Estimated by a model fitted to DFT

Pt2B(10-10) [P63/mmc]/LaYO3(001) [Pnma] by estimated r2SCAN+rVV10 (remark: this method failed a lab check: work of separation) → work per unit area to separate the interface into two free surfaces 2 J m⁻²
La(001) deposited on Mo2N(001) by estimated r2SCAN+rVV10 (remark: this method has passed no lab check, and failed one on pairs that react) → reversible work per unit area to separate the interface into two free surfaces 2.53 J m⁻²
Tl(0001) on Sn-ended Ti2SnC(0001) (211 MAX structure) by estimated r2SCAN+rVV10 (remark: this method has passed no lab check, and failed one on pairs that react) → reversible work per unit area to separate the interface into two free surfaces 1.18 J m⁻²
PtTe2(0001) [P-3m1]/SrSn2As2(0001) [R-3m] by estimated r2SCAN+rVV10 → work per unit area to separate the interface into two free surfaces 0.62 J m⁻²
Li2PdO2(011) [Immm]/SnO2(101) [P42/mnm] by estimated r2SCAN+rVV10 → work per unit area to separate the interface into two free surfaces 1.48 J m⁻²
TiAl(101) deposited on LiYF4(112) by estimated r2SCAN+rVV10 (remark: this method failed a lab check: a work of adhesion's change between two substrates) → reversible work per unit area to separate the interface into two free surfaces 0.65 J m⁻²
MnIr(110) [P4/mmm]/YbSi2(10-11) [P6/mmm] by estimated r2SCAN+rVV10 → work per unit area to separate the interface into two free surfaces 3.79 J m⁻²
Im-3m Na(110) on Cmcm TaB(001) by estimated r2SCAN+rVV10 → work per unit area to separate the interface into two free surfaces 1.33 J m⁻²
R-3m RbLuSe2(10-11) on R-3m TlBiS2(01-12) by estimated r2SCAN+rVV10 → work per unit area to separate the interface into two free surfaces 0.45 J m⁻²
LaSb(100) [Fm-3m]/IrO2(110) [P42/mnm] by estimated r2SCAN+rVV10 → work per unit area to separate the interface into two free surfaces 2.68 J m⁻²
P-62m TaN(10-10) on Fm-3m Co(111) by estimated r2SCAN+rVV10 → work per unit area to separate the interface into two free surfaces 3.85 J m⁻²
HfSi2(001) [Cmcm]/NbGa3(112) [I4/mmm] by estimated r2SCAN+rVV10 → work per unit area to separate the interface into two free surfaces 2.55 J m⁻²
Pm-3m VIr3(111) on Fm-3m BaO(100) by estimated r2SCAN+rVV10 (remark: this method failed a lab check: work of separation) → work per unit area to separate the interface into two free surfaces 1.32 J m⁻²
Ru2Si(001) [Pnma]/CuInS2(101) [I-42d] by estimated r2SCAN+rVV10 (remark: this method failed a lab check: work of separation) → work per unit area to separate the interface into two free surfaces 1.93 J m⁻²
Ru5Si3(010) [Pbam]/Sr3Ti2O7(001) [I4/mmm] by estimated r2SCAN+rVV10 (remark: this method failed a lab check: work of separation) → work per unit area to separate the interface into two free surfaces 1.82 J m⁻²
TiRu(100) [Pm-3m]/Tb(0001) [P63/mmc] by estimated r2SCAN+rVV10 → work per unit area to separate the interface into two free surfaces 3.99 J m⁻²